Output of a DFT surrogate for possibly hypothetical materials.

ML-r²SCAN run on MnPdPt2Au (Imma) finished: plasma frequency = 4.33 eV
ML-r²SCAN+rVV10 run on tetragonal AgNbS4Si (P4_122) finished: plasma frequency = 1.34 eV
ML-r²SCAN run on rhombohedral BaCu3Rh2 (R3) finished: plasma frequency = 2.47 eV
ML-r²SCAN run on Sc2Co2Cu (P321) finished: plasma frequency = 2.17 eV
ML-r²SCAN run on monoclinic Ag2Ca2Ga (C2/m) finished: plasma frequency = 3.43 eV
ML-r²SCAN run on tetragonal LaSbZr (P4/nmm) finished: plasma frequency = 3.11 eV
ML-r²SCAN run on monoclinic Ir3Li4Sn (C2/m) finished: plasma frequency = 4.71 eV
ML-r²SCAN run on orthorhombic AsBrTa2 (Cmcm) finished: plasma frequency = 2.58 eV